# Approximate values from a learned model (not first-principles results)

MgSe in P6_3mc, hexagonal, substitutional F on the Se site; ML-DFT-HSE06 (remark: further charges may be stable); transition level above valence band (+1/0) 3.01 eV